# Machine-learning estimates for possibly hypothetical materials (not simulated directly)

formula  space group  theory  optical reflectivity R at 650 nm [%]
CaZrNb2Al  I-4m2  ML-DFT-r2SCAN  55
CaPd5Au6  Cmmm  ML-DFT-r2SCAN  57
SrYFe2Si2  P1  ML-DFT-r2SCAN  47
Tb2Al3Si4  Cmce  ML-DFT-r2SCAN  63
ScLa3P4  P2/c  ML-DFT-r2SCAN  35
Y4Pd3Al  P2/m  ML-DFT-r2SCAN  58
CaPt3Si2  I4/mmm  ML-DFT-r2SCAN  62
NiGeAl4  I41/amd  ML-DFT-r2SCAN  46